Machine-learning estimates, not calculations

PtTe2(0001) [P-3m1] with a Hf5Si3(0001) [P6_3/mcm] overlayer by ML-predicted r2SCAN+rVV10 → work of separation W_sep 2.2 J m⁻²
CaSnO3(01-12) [R-3] with a LaCuO2(01-12) [R-3m] overlayer by ML-predicted r2SCAN+rVV10 → work of separation W_sep 1.1 J m⁻²